{"compound": "MnPtSc2", "space_group": "#225", "method": "ML-DFT (r2SCAN)", "shear modulus [GPa]": 41}
{"compound": "TaGe", "space_group": "#198", "method": "ML-DFT (r2SCAN)", "shear modulus [GPa]": 97}
{"compound": "VHg28Li3Se32", "space_group": "#111", "method": "ML-r2SCAN+rVV10", "shear modulus [GPa]": 12}
{"compound": "MoBi4Co", "space_group": "#189", "method": "ML-r2SCAN+rVV10", "shear modulus [GPa]": 24}
{"compound": "Sn4Rb4As4S15O5", "space_group": "#4", "method": "ML-DFT (r2SCAN)", "shear modulus [GPa]": 8}
{"compound": "Sn2InLa2", "space_group": "#127", "method": "ML-DFT (r2SCAN)", "shear modulus [GPa]": 27}
{"compound": "V9Ge5", "space_group": "#58", "method": "ML-DFT (r2SCAN)", "shear modulus [GPa]": 97}
{"compound": "Co6Zr2Hf3Si3Ge3C", "space_group": "#41", "method": "ML-DFT (r2SCAN)", "shear modulus [GPa]": 109}